Approximate values: calculated results with some random noise added.

Entry for PdP2O6(010) grown on cubic CdSe(110): approximate r2SCAN+rVV10 with HSE06 band edges valence band step from CdSe to PdP2O6 = about -1.8 eV.
Within the approximate r2SCAN+rVV10 with HSE06 band edges approximation, the valence band step from Sr2Si to AlP for F-43m AlP(100) on Pnma Sr2Si(001) takes the value -1.20 eV.
Applied to P212121 As2O5(101) on I-42d AgAlS2(110), approximate r2SCAN+rVV10 with HSE06 band edges gives the valence band step from AgAlS2 to As2O5 as -3.1 eV.
In this work, the valence band step from SrS to SiO2 for SiO2(001) [I-42d] grown on SrS(100) at the approximate r2SCAN+rVV10 with HSE06 band edges level is about -3.1 eV.
This section concerns SiGe(110) grown on NaO(10-10), whose valence band step from NaO to SiGe in approximate r2SCAN+rVV10 with HSE06 band edges is about 2.1 eV.
The approximate r2SCAN+rVV10 with HSE06 band edges value of the valence band step from Sr2B2O5 to BP for BP(110) grown on Sr2B2O5(001) is 2.3 eV.
Property: valence band step from RbHoSe2 to K2Se3; system: Cmc21 K2Se3(110) on R-3m RbHoSe2(0001) (remark: 4f levels left out); approximate r2SCAN+rVV10 with HSE06 band edges value: -0.37 eV.
Question: For Pnma NdGaO3(001) on Cmce BaB2Se6(001) (remark: 4f levels left out), what is the valence band step from BaB2Se6 to NdGaO3 in approximate r2SCAN+rVV10 with HSE06 band edges? Answer: about -2.1 eV.
Approximate r2SCAN+rVV10 with HSE06 band edges puts the valence band step from Bi2S3 to CdZnTe2 for P-4m2 CdZnTe2(100) [zincblende (110)] on Pnma Bi2S3(100) at about 0.89 eV.
Entry for PdSe(001) grown on InGaAs2(001) [zincblende (100)]: approximate r2SCAN+rVV10 with HSE06 band edges valence band step from InGaAs2 to PdSe = -0.4 eV.
For reference, the approximate r2SCAN+rVV10 with HSE06 band edges valence band step from HfO2 to BaTiO3 for tetragonal BaTiO3(100) grown on t-HfO2(001) is about 1.90 eV.
For GeSb2Te4(0001) grown on HfSe2(0001), the valence band step from HfSe2 to GeSb2Te4 at the approximate r2SCAN+rVV10 with HSE06 band edges level of theory is 1.25 eV.
